Predictions of a model fitted to DFT for known or invented materials (not first-principles results):

ML-r²SCAN+U run on Mn₁₅Si₄Ge₄O₃₂ (P2₁/c, monoclinic) (remark: without LO-TO splitting) finished: highest zone-center phonon = 968 cm⁻¹